A fitted model's guesses for known or invented materials (not simulated directly)

- Mg3Ga8As10 (P3m1), (11-20) surface, from the bulk band edges: ML-HSE06 ionization potential (IP) 5.00 eV
- Sc2BP (R-3m): ML-r²SCAN formation enthalpy -0.94 eV per atom
- amorphous Fe40Ni36Co14B10 alloy: ML-r²SCAN (remark: a learned potential made the glass) energy of formation from the elements 0.03 eV per atom
- Ca2GaVN4 (I-42m): ML-r²SCAN formation enthalpy -1.02 eV per atom
- RbIn2Ga2Sb3Te2 (P-4m2): ML-r2SCAN+rVV10 estimated electronic band gap 0.37 eV
- Na2Ni(CO3)2(0001) (R-3), from the bulk band edges: ML-r2SCAN+U ionization potential (IP) 4.85 eV
- Si4C2SnS (P-6m2): ML-r²SCAN incompressibility 84 GPa
- HfSn/GaAs(001): ML-r2SCAN with HSE06 band edges (remark: this method failed a lab check) n-type SBH 0.52 eV